## U6PtRa5Ba12O36 (No. 2)
ML-hybrid DFT (HSE06) results
predicted band gap: 3.02 eV

## CoCr5Si2 (No. 115)
ML-DFT (r2SCAN) results
shear modulus G: 146 GPa

## Mo4Co3Y6Br3N6 (No. 47)
ML-DFT (r2SCAN) results
Drude plasma energy ħΩ_p: 2.32 eV

## C10H8N6 (No. 4)
ML-r2SCAN+rVV10 results
average electron effective mass: 4.9 mₑ

## MnMg3S4 (No. 156)
ML-DFT (r2SCAN) results
remark: without LO-TO splitting
highest Γ-point phonon frequency: 370 1/cm

## CuTl2Nb6SrCl20 (No. 122)
ML-r2SCAN+U results
hole effective mass mp*: 9.5 mₑ

## Rh3HfB (No. 221)
ML-DFT (r2SCAN) results
E_form: -0.80 eV per atom

## (01-12) PbBeO3 surface (No. 152)
ML-r2SCAN+rVV10 results
IP: 7.04 eV

## In4Mg3Sc (No. 25)
ML-DFT (r2SCAN) results
compression modulus: 53 GPa

## Co7YO12 (No. 201), Y self-interstitial
ML-hybrid DFT (HSE06) results
remark: further charges may be stable
(1+/0) thermodynamic transition level above the valence band edge: 2.87 eV

## Mg3Co2O6 (C2/c)
ML-r2SCAN+U results
hole effective mass mp*: 5.1 mₑ

## (0001) In2Ca2SeS4 surface (No. 164)
ML-r2SCAN+rVV10 results
IP: 5.49 eV

## orthorhombic GeS(100) on top of tetragonal Pb2ZrTiO6(110) [perovskite (100)]
ML-r2SCAN+rVV10 with HSE06 band edges results
band offset VBM(film) − VBM(substrate): 1.47 eV

## PdRh4 (No. 87)
ML-DFT (PBEsol) results
room-temperature resistivity: 8.8 μΩ cm

## crystalline Pd on amorphous Al2O3
ML-DFT (r2SCAN) results
remark: a learned potential made the glass; this method failed a lab check
eWF: 5.33 eV

## GaPd6Bi (No. 123)
ML-DFT (r2SCAN) results
compression modulus: 158 GPa